These calculated values have been blurred a little, so none is exact

| compound | symmetry | case | theory | remark | result |
|---|---|---|---|---|---|
| La2O3 | P-3m1 | Ti migration by the vacancy mechanism, hexagonal, on La's site, paired with a vacancy of La, charge -2 | approximate r2SCAN meta-GGA | - | migration barrier (within the (0 0 1) plane) 2.05 eV |
| diamond-cubic silicon | Fd-3m, No. 227 | diffusion of interstitial titanium, neutral, unpaired electrons: 2 | approximate r2SCAN meta-GGA | - | migration barrier (in all three dimensions) 1.77 eV |
| zinc blende boron nitride | F-43m, No. 216 | diffusion of nitrogen-site phosphorus via nitrogen vacancies, +1 charge state | approximate r2SCAN meta-GGA | - | migration barrier (in all three dimensions) 7 eV |
| BeO | P63mc | S migration by the vacancy mechanism, wurtzite, on O's site, paired with a vacancy of O, charge +2 | approximate HSE06 hybrid DFT | - | migration barrier (within the (0 0 1) plane) 1.82 eV |
| wurtzite aluminum nitride | P63mc, No. 186 | diffusion of interstitial chlorine, +1 charge state | approximate HSE06 hybrid DFT | - | migration barrier (in all three dimensions) 1.34 eV |
| Sc2O3 | Ia-3 | Y migration by the vacancy mechanism, bixbyite, on Sc's site, paired with a vacancy of Sc, charge -3 | approximate r2SCAN meta-GGA | - | migration barrier (along [1 1 -1]) 2.7 eV |
| ordered crystalline IGZO | P2/m, No. 10 | diffusion of interstitial fluorine, -1 charge state | approximate HSE06 hybrid DFT | - | migration barrier (along [0 1 0]) 0.78 eV |
| α-quartz germania | P3121, No. 152 | diffusion of interstitial boron, +1 charge state | approximate HSE06 hybrid DFT | - | migration barrier (in all three dimensions) 2.37 eV |
| SiGe | F-43m | K migration by the interstitial mechanism, ordered zinc-blende, charge +1 | approximate HSE06 hybrid DFT | - | migration barrier (in all three dimensions) 1.56 eV |
| rutile tin dioxide | P42/mnm, No. 136 | diffusion of interstitial fluorine, +1 charge state | approximate r2SCAN meta-GGA | - | migration barrier (along [1 1 0]) 1.28 eV |
| HfSiO4 | I41/amd | In migration by the interstitial mechanism, zircon-type, charge +3 | approximate HSE06 hybrid DFT | - | migration barrier (along [0 0 1]) 0.29 eV |
| ZrO2 | P21/c | Cl migration by the vacancy mechanism, monoclinic, on O's site, paired with a vacancy of O, charge +1 | approximate r2SCAN meta-GGA | At the highest saddle the closed shell isn't the lowest electronic state | migration barrier (within the (1 0 0) plane) 2.3 eV |